# ML estimates (not simulated directly)

| Compound | Functional | Remark | Ec − EF at the interface [eV] |
|---|---|---|---|
| Fm-3m niobium nitride (100)/R-3m Ca2PI(0001) | ML-r²SCAN+rVV10 with HSE06 band edges | this method failed a lab check | 0.39 |
| Im-3m molybdenum(110)/P63/mmc Al5C3N(0001) | ML-r²SCAN+rVV10 with HSE06 band edges | this method failed a lab check | 0.53 |